Estimated by a model fitted to DFT

* rutile SnO2, Ta atom occupying a Sn site next to a Li atom at an interstitial site: ML-HSE06 binding energy in the neutral charge state -0.31 eV
* 4H-SiC, magnesium replacing a silicon atom next to an extra, interstitial chlorine atom: surrogate HSE06 binding energy (positive if they attract) (Mg_Si(0) + Cl_i(+1) → Mg_Si–Cl_i(+1)) 1.4 eV
* InGaZnO4 (P2/m), complex of a Nb atom occupying a Zn site and Ti in place of one Ga atom, an ordered alloy: ML-HSE06 binding energy evaluated at mid-gap -0.71 eV
* monoclinic ZrO2 (P21/c), substitutional Ba on the Zr sublattice paired with substitutional Sn on the Zr sublattice: ML-HSE06 energy gain upon Ba_Zr(-2) + Sn_Zr(0) → Ba_Zr–Sn_Zr(-2) 0.38 eV